# Surrogate-model predictions for real and hypothetical materials (not first-principles results)

[ML-r2SCAN] monoclinic Ti2TeSe (P2_1/c): Drude plasma energy ħΩ_p = 1.22 eV
[ML-r2SCAN] hexagonal TbAuRh (P-62m): Drude plasma energy ħΩ_p = 3.25 eV
[ML-r2SCAN] hexagonal Ti3BeB4P (P-6m2): intraband plasma energy at the r2SCAN level = 3.42 eV
[ML-r2SCAN] hexagonal Mg2CoSn (P6_3/mmc): Drude plasma energy ħΩ_p = 3.46 eV
[ML-r2SCAN] tetragonal Ru2AuZn9 (P4/mmm): Drude plasma energy ħΩ_p = 4.40 eV
[ML-r²SCAN, from the Fermi surface] trigonal V2PdAg2N (P-3m1): mean intraband plasma frequency = 3.71 eV
[ML-r2SCAN] skutterudite TbRu4P12: Drude plasma energy ħΩ_p = 1.73 eV
[ML-r2SCAN] hexagonal Ta4GaN2Se (P-6m2): Drude plasma energy ħΩ_p = 4.90 eV
[ML-r²SCAN+rVV10] monoclinic Pd2VSe6 (C2/m): Drude plasma energy ħΩ_p = 1.81 eV
[ML-r2SCAN] hexagonal La3In4AgPd (P6_3/mmc): Drude plasma energy ħΩ_p = 2.46 eV
[ML-r2SCAN] tetragonal La2Pd3PtAs4 (P-4m2): Drude plasma energy ħΩ_p = 3.65 eV
[ML-r2SCAN] Ca2Pt4AlSi3 (P-4m2): Drude plasma energy ħΩ_p = 4.77 eV
[ML-r2SCAN] hexagonal Ba2Mg3As3 (P-6m2): Drude plasma energy ħΩ_p = 2.09 eV
[ML-r2SCAN] cubic YRhAgSb (F-43m): Drude plasma energy ħΩ_p = 2.75 eV
[ML-r2SCAN] tetragonal Tb2NiV3P4 (P-4m2): Drude plasma energy ħΩ_p = 2.21 eV
[ML-r2SCAN] trigonal H6Ir2PtRhW4 (P31m): Drude plasma energy ħΩ_p = 4.77 eV